These calculated values have been blurred a little, so none is exact

monoclinic HfO2, Sn_Hf-V_Hf complex | approximate HSE06 (remark: the host may rearrange around Sn_Hf–v_Hf(0); Sn_Hf–v_Hf can rearrange into a lower defect; the host may rearrange around v_Hf(0)) | binding energy (positive if they attract) (between neutral defects): -0.35 eV
antiferrodistortive SrTiO3, Mg on Ti's site next to interstitial H | approximate HSE06 (remark: sensitive to the host's soft mode; the perfect host can distort, which the reference lacks; the host may rearrange around Mg_Ti(0)) | binding energy (positive if they attract) (between neutral defects): 2.47 eV
zinc-blende InP, single H interstitial adjacent to Cd at a site normally held by In | approximate HSE06 | binding energy (positive if they attract) (Fermi level at the conduction band's bottom): 0.75 eV
alpha-SnO in P4/nmm, nearest-neighbour pair of F occupying one O site and In on the Sn sublattice | approximate HSE06 | binding energy (positive if they attract) (between neutral defects): 0.75 eV
wurtzite GaN in P63mc, In substituting for Ga paired with Li replacing a Ga atom | approximate HSE06 | complex binding energy for total charge -1: -0.04 eV
HfZrO4 in Pc, complex of substitutional La on the Zr sublattice and N on the O site, an ordered alloy | approximate HSE06 | binding energy (Fermi level at the conduction band's bottom): -0.31 eV
4H-silicon carbide, vanadium incorporated on the silicon sublattice complexed with a silicon vacancy | approximate DFT-HSE06 (remark: vanadium_Si–v_Si(0) can rearrange into a lower defect; vanadium_Si–v_Si can rearrange into a lower defect; v_Si can rearrange into a lower defect) | E_bind for (vanadium_Si-V_Si) (q = 0) from vanadium_Si (q = 0) + V_Si (q = 0) (> 0 is attractive): 1.5 eV
w-AlN, C substituting for N with O substituting for N as its nearest neighbour | approximate HSE06 | pair binding energy at total charge 0: 0.81 eV
m-ZrO2, La_Zr substitution beside a C atom occupying an O site | approximate HSE06 | binding energy at E_F = the conduction band's bottom: -0.98 eV
2H-MoS2 in P63/mmc, substitutional Re on the Mo sublattice paired with a vacancy on the Mo site | approximate HSE06 (remark: the donor level of Re_Mo is probably too deep) | binding energy (positive if they attract) (Re_Mo(0) + v_Mo(-2) → Re_Mo–v_Mo(-2)): 1.16 eV
bulk 2H-WSe2, nearest-neighbour pair of a single Cl atom replacing Se and the Ta_W substitutional defect | approximate HSE06 | complex binding energy with E_F at the conduction band's bottom: 0.52 eV
2H-WS2 in P63/mmc, Cl replacing a S atom next to N in place of one S atom | approximate HSE06 | binding energy of the neutral pair: 1.55 eV